Surrogate-model predictions

SiC [F-43m], V(Si)-mediated Re(Si) diffusion, 3C, q=+1; ML-estimated DFT-HSE06; migration barrier: 6.29 eV